Surrogate-model predictions

When the O_Si-F_i complex in 4H-SiC (P63mc) is calculated with ML-HSE06, the binding energy of the complex formed via O_Si(0) + F_i(-1) → O_Si–F_i(-1) is 1.66 eV.
We ran estimated r2SCAN on F in interstitial configuration with charge +1 in SiO2 (P3221) (α-quartz) and found that its migration energy is 1.22 eV.
When Hf(i) with charge 0 in BAs (F-43m) (zinc-blende) is calculated with ML-estimated HSE06, the energy barrier for diffusion (excluding formation) is 2.6 eV.
We ran ML-estimated HSE06 on the Cl_O-F_i complex in MgO (Fm-3m) and found that its binding energy at E_F = the valence band's top is 0.08 eV.
When Hf_int(+2) in LaAlO3 (rhombohedral) is calculated with ML-estimated r2SCAN, the kinetic barrier to long-range diffusion is 1.75 eV.
We ran ML-HSE06 on a nearest-neighbor pair of Te in place of one O atom and Sn at a Hf site in monoclinic HfO2 (remark: shallow levels aren't counted) and found that its location of ε(+6/+4) above the valence band edge is 0.84 eV.
When Pd atom at an interstitial site [0] in AlAs (F-43m) (zinc-blende) is calculated with ML-estimated r2SCAN, the migration barrier is 0.42 eV.
When a single Ag atom replacing Si immediately neighbouring the P_Si substitutional defect in diamond cubic Si (Fd-3m) is calculated with ML-HSE06 (remark: shallow levels aren't counted), the ε(0/-1) − E_V is 0.85 eV.